Crystal, Symmetry, System, Method, Remark, Result
tetragonal CuGa5La2, I4mm, -, ML-r²SCAN, -, Drude plasma frequency 3.45 eV
tetragonal Cu2MgSn2, I4/mmm, (101) slab, ML-r²SCAN, -, work function 4.05 eV
Na3CePu2O6, C2/m, -, ML-HSE06, -, predicted energy band gap 1.86 eV
orthorhombic O3P2, Pccn, -, ML-r²SCAN, -, predicted energy band gap 3.07 eV
LaAlO3/YAlO3 on CaTiO3(001), -, -, an ML model of a dielectric-dependent hybrid with spin–orbit coupling, this method failed a lab check, valence band offset (LaAlO3 relative to YAlO3) 0.23 eV
orthorhombic LaInO3(100)/tetragonal BaO2(001) heterojunction, -, -, ML-r²SCAN+rVV10 with HSE06 band edges, -, valence band offset (LaInO3 relative to BaO2) -0.60 eV
monoclinic HfLuMgO6Sc, P21, -, ML-r²SCAN, -, εs 19.1
amorphous AlLaO3 on InGaAs2, -, -, ML-r²SCAN with hybrid band edges, a learned potential made the glass; this method failed a lab check, conduction band offset (AlLaO3 relative to InGaAs2) 3.02 eV